Surrogate-model predictions

Pm-3m NdHg(110) on Pmmn Ag3Sn(100)
functional: ML-estimated r2SCAN+rVV10
work of separation (WoS): 1.73 J/m2